Machine-learning estimates for known or invented materials

Calculations on a Ge vacancy defect in Ag2GeTeSe2 (Cmc2_1) (in the growth that favours it most) with ML-r2SCAN+rVV10 with HSE06 band edges (remark: further charges may be stable) yield a defect formation energy of the 0 charge state for EF at the valence band edge of 1.12 eV. With ML-r2SCAN+rVV10, we obtain for MgCd2HgSe4 (I-4) (at 300 K) a percentage of κ_lat carried by phonon coherences of 10.6. Calculations on amorphous Ni48Si46La6 oxynitride with 43% N with ML-r2SCAN+rVV10 (remark: a learned potential made the glass) yield a ⟨CN_cation⟩ of 4.46. Calculations on BaGaTeO5 (C2/c) with ML-r²SCAN yield an ε″ (interband, 1.25 eV) of 0.62. With ML-r²SCAN, we obtain for Mg3In (Pmmn) a lowest of the three principal unscreened plasma energies of 6.34 eV. Calculations on Ca6Rh5Zn (Cmmm) with ML-r²SCAN yield a plasma frequency along the direction where it is lowest of 3.94 eV. With ML-r²SCAN, we obtain for a neutral In vacancy defect in HfIn2 (I4_1/amd) (In-rich) an unrelaxed E_form of 1.23 eV. Calculations on Cs3RbOBr2 (Immm) with ML-r2SCAN+rVV10 yield a me* along c of 0.44 mₑ. Calculations on In4Fe3RhO12 (Cm) with ML-r²SCAN yield a max. phonon frequency of 699 1/cm. Calculations on Ti4InZr (C2/m) with ML-r²SCAN yield an ε″ (interband, 1.25 eV) of 34.5. Calculations on Dy3CuSi2Hg2Se11 (Cmc2_1) with ML-r2SCAN and r2SCAN+rVV10 yield a below-gap reflectance of 0.232. Calculations on Ga5Hg2Sb4O2 (C2/m) with ML-r2SCAN+rVV10 yield a largest principal plasma frequency of 3.52 eV.